Approximate values: calculated results with some random noise added.

Modelling a Ni3Sb/zinc oxide (0001) Schottky contact (remark: this method failed its lab check) with approximate r2SCAN with HSE06 band edges, one finds that the n-type SBH is -0.12 eV.
We report the approximate r2SCAN with HSE06 band edges n-type SBH for Zn on AlAs(001) (remark: this method failed a lab check: a barrier's change between two contacts on one III–V crystal; this method failed a lab check: a barrier's change between two nitrides or other such compounds on Si or Ge) as 0.84 eV.
In this work, the n-type SBH for the platinum(111) (Fm-3m)/zirconia(110) (Pca2_1) interface (remark: this method failed a lab check: a barrier's change between two metals on one substrate) at the approximate r2SCAN+rVV10 with HSE06 band edges level is 2.9 eV.
The approximate r2SCAN with HSE06 band edges data give the n-type SBH for a Pd3B/Ga2AsSb(001) Schottky contact (remark: this method failed its lab check) as about 0.3 eV.
What does approximate r2SCAN+rVV10 with HSE06 band edges give for the n-type SBH of TiN(001) on NaCl(110) (rock salt structure)? 1.97 eV.
The entry for the La10Si8O3(10-10) (P6/mmm)/germanium selenide (100) (Pnma) interface (remark: this method failed a lab check: a barrier's change between two metals on one substrate) records the approximate r2SCAN+rVV10 with HSE06 band edges n-type SBH as about 0.62 eV.
Applied to PdSn3 on O-terminated diamond(110) (remark: this method failed its lab check), approximate r2SCAN with HSE06 band edges gives the n-type SBH as about 4.26 eV.
Next is a pentatantalum trisilicide/silicon(111) Schottky contact, with Er segregation (remark: this method failed its lab check; 4f levels left out), where approximate r2SCAN with HSE06 band edges puts the n-type SBH at 0.01 eV.
For HfNi2Si2 on AlGaN2(10-10) (remark: this method failed its lab check), the approximate r2SCAN with HSE06 band edges n-type SBH is about 0.21 eV.
For the n-type SBH of Sc3Si5 on Si(001), with segregated P (remark: this method failed its lab check), approximate r2SCAN with HSE06 band edges yields 0.61 eV.
For the magnesium(10-10)/monolayer zirconium triselenide contact (remark: the sheet didn't stay whole; this method failed a lab check: a barrier's change between two contacts, against spectra), we find the approximate r2SCAN+rVV10 with HSE06 band edges n-type SBH to be about 0.5 eV.
With the approximate r2SCAN with HSE06 band edges functional, the n-type SBH for a ZrGa/AlGaN2(0001) Schottky contact (remark: this method failed its lab check) works out to -0.44 eV.
What does approximate r2SCAN+rVV10 with HSE06 band edges give for the n-type SBH of C2/m Hf2Te(001) on P-3m1 BaMg2P2(0001) (remark: this method failed a lab check: a barrier's change between two metals on one substrate)? about 0.31 eV.
In the approximate r2SCAN with HSE06 band edges description of an α-FeSi2/InGaAs2(001) Schottky contact (remark: this method failed a lab check: a barrier's change between two contacts on one III–V crystal; this method failed a lab check: a barrier's change between two nitrides or other such compounds on Si or Ge), the n-type SBH is about -0.41 eV.
Approximate r2SCAN+rVV10 with HSE06 band edges n-type SBH for Im-3m K(111) on P63/mmc TlInS2(0001) (remark: this method failed a lab check: a barrier's change between two metals on one substrate): about -0.77 eV.
For the a-Ca0.9Sc0.1O1.05/silicon interface (remark: a learned potential made the glass; this method failed its lab check), the approximate r2SCAN with hybrid band edges conduction band offset (CBO, barrier for electrons) is about 1.31 eV.
At the approximate r2SCAN with HSE06 band edges level, the n-type SBH for an AuCu/cadmium sulfide (0001) Schottky contact (remark: this method failed its lab check) is 0.61 eV.
The approximate r2SCAN+rVV10 with HSE06 band edges data give the n-type SBH for P6222 NbGe2(10-10) on P-4m2 Ga2AsP(100) [zincblende (110)] (remark: this method failed a lab check: a barrier's change between two metals on one substrate) as about 0.56 eV.
